CuFeCr2O7 (#1), (1-11)-oriented surface by an ML model of the study of adsorption in HSE06 (starting from r2SCAN's structures) -> CO adsorption energy (HSE06) -0.68 eV
Hf2TlO4 (#142), (001)-oriented surface by an ML model of the study of adsorption in HSE06+D4 (starting from r2SCAN's structures) -> E_ads(F) from HSE06+D4 -0.97 eV
Mg2Cu3Si (#166), (10-11)-oriented surface by ML-RPBE -> adsorption energy of atomic hydrogen at the GGA-RPBE level -0.17 eV
TaSi2 (#180), (10-11)-oriented surface by ML-RPBE -> adsorption energy of atomic nitrogen at the GGA-RPBE level -0.53 eV
Y8HfZn2FeIr (#11), (100)-oriented surface by an ML model of the study of adsorption in HSE06 (starting from r2SCAN's structures) -> H2O adsorption energy (HSE06) -0.90 eV
Cd2SiGeN4 (Pc), (010) surface by an ML model of the study of adsorption in HSE06+D4 (starting from r2SCAN+rVV10's structures) -> E_ads(S) from HSE06+D4 -0.60 eV
NiAlSi (#11), (100)-oriented surface by an ML model of the study of adsorption in HSE06+D4 (starting from r2SCAN's structures) -> E_ads(H) from HSE06+D4 -0.53 eV
Li2LaIr9 (#127), (221)-oriented surface by ML-r2SCAN -> E_ad of S using r²SCAN -2.90 eV
PrB2Cu2 (#127), (001)-oriented surface by ML-r2SCAN -> adsorption energy of CH3 calculated with the r²SCAN functional -0.08 eV
Sc2Ta3Co15 (#8), (001)-oriented surface by ML-r2SCAN -> E_ad of H using r²SCAN -0.88 eV
Ag2MgSnS4 (#82), (101)-oriented surface by ML-r2SCAN -> E_ad of H using r²SCAN 0.44 eV
Sr3Pd7B2 (#166), (0001)-oriented surface by ML-RPBE -> adsorption energy of atomic sulfur at the GGA-RPBE level -2.05 eV